Estimates for ideal, clean interfaces

{"compound": "molybdenum monoboride (001) [I4_1/amd]/potassium chloride (110) [Fm-3m]", "method": "estimated r2SCAN+rVV10", "remark": "this method failed a lab check: work of separation", "separation work [J/m^2]": 0.53}